# Neural-network predictions (not first-principles results)

Within ML-r2SCAN meta-GGA, Pt4Ir8Sn3InZn2 (space group R3m) is found to have an energy of formation of -0.2 eV per atom. 1L-BiOI contacted by NbC(100) was studied in ML-r2SCAN+rVV10 with HSE06 band edges (remark: this method failed a lab check), where its electron barrier equals -0.6 eV. the InAlAs (In fraction 0.75)–GaAsSb (Sb fraction 0.75) heterointerface, pseudomorphic on GaSb(001) was studied in ML-HSE06 + spin-orbit coupling (remark: this method failed a lab check), where its electron barrier from the first layer into the second equals 0.3 eV. Within ML-r2SCAN meta-GGA, the scandium–zirconium anti-site defect pair in Zr4ScSe8 (space group R-3m) (charge: 0) is found to have an energy to exchange two nearby atoms of -0.1 eV.